Learned estimates of DFT results for possibly hypothetical materials

We ran ML-r2SCAN meta-GGA on S at infinite dilution in Al [P6_3/mmc] and found that its solution energy relative to the elemental solute is 0.8 eV.
When KNa3(SeO3)2 [P-3] is calculated with ML-r2SCAN meta-GGA, the estimated bandgap energy is 4.7 eV.